# Values estimated by a neural network for materials that may not exist (not first-principles results)

compound, space group, system, theory, remark, result
Sc(0001) in contact with TaN(10−11) (ε-TaN structure), -, -, ML-r2SCAN+rVV10, this method failed a lab check, work of separation 4.06 J/m^2
MgPt4Si3Y2, No. 115, -, ML-DFT-r2SCAN, -, shear modulus 39.3 GPa
O6SnZr2, No. 136, -, ML-r2SCANh, -, ε_∞ 4.22
Fe4MnSi2, No. 58, (100) surface, ML-DFT-r2SCAN, -, WF 4.17 eV
Al, -, dilute-limit Hf incorporation, ML-DFT-r2SCAN, -, ΔH_sol (elemental solute reference) -1.09 eV
Cs4CuGaPo4, No. 23, -, ML-r2SCAN+rVV10, -, ΔE_f -0.79 eV atom⁻¹
Cu8Hf3La15Zn4, No. 123, "migration of the lanthanum interstitial, path: the easiest", ML-r2SCAN on a learned potential's paths, -, barrier height for migration 0.31 eV
amorphous HfO2 on Ge, -, -, "ML-r2SCAN with hybrid band edges, after melting in r2SCAN", this method failed a lab check, ΔE_c (insulator relative to the semiconductor) 2.69 eV
NaSr2LiGa2O6, Cm, -, ML-DFT-HSE06, -, estimated E_gap 4.65 eV
Cd2P2O7, P-1, -, ML-DFT-r2SCAN, without LO-TO splitting, highest-frequency Γ mode without LO–TO splitting 1166 cm-1
"amorphous gallium-antimony-tellurium-selenium (7 at.% Ga, 8 at.% Sb, 36 at.% Te and 49 at.% Se)", -, -, an ML model of a learned potential, -, dens. 5.12 g cm⁻³
Ca6Zn2N, Fm-3m, -, ML-DFT-r2SCAN, -, plasma energy 3.28 eV
SrCaP4O12, C2/m, -, ML-DFT-HSE06, -, estimated E_gap 7.54 eV
film of rhombohedral NaTmS2(0001) on rhombohedral InGaZnO4(11-20), -, -, ML-r2SCAN+rVV10, this method failed a lab check, work of separation 0.71 J/m^2
Ag7NaO20Ra8, No. 2, -, ML-r2SCAN+U+rVV10, -, ΔE_f -1.51 eV atom⁻¹
Cs2PdSe16, No. 17, -, ML-r2SCAN+rVV10, -, shear modulus 8.0 GPa